Estimates for ideal, clean interfaces

Crystal	Theory	Remark	Work per unit area to separate the interface into two free surfaces [J/m²]
PtAl(111) covered by YB₄(100)	ML-estimated r2SCAN+rVV10	-	3.3
InGaSb₂(001) [zincblende (100)] covered by Co₂Al₉(001)	ML-estimated r2SCAN+rVV10	this method failed a lab check: work of separation	1.8
AgCuS(100) covered by SrZn₂P₂(0001)	ML-estimated r2SCAN+rVV10	-	0.8
YSi(010) covered by TaMoN(001)	ML-estimated r2SCAN+rVV10	-	1.7